| Crystal | Theory | Remark | Result |
|---|---|---|---|
| MgS/GaAsP (18.75% P) heterojunction, pseudomorphic on GaAs₀.₅P₀.₅(001) | ML-HSE06 + SOC | this method failed a lab check | valence band offset of MgS with respect to GaAs₀.₈₁₂₅P₀.₁₈₇₅ -2.39 eV |
| Zn₀.₈₇₅Mg₀.₁₂₅S₀.₆₈₇₅Se₀.₂₅Te₀.₀₆₂₅/GeSn (12.5% Sn) heterojunction, pseudomorphic on GaAs(001) | ML-HSE06 + SOC | this method failed a lab check | valence band offset of Zn₀.₈₇₅Mg₀.₁₂₅S₀.₆₈₇₅Se₀.₂₅Te₀.₀₆₂₅ with respect to Ge₀.₈₇₅Sn₀.₁₂₅ -1.90 eV |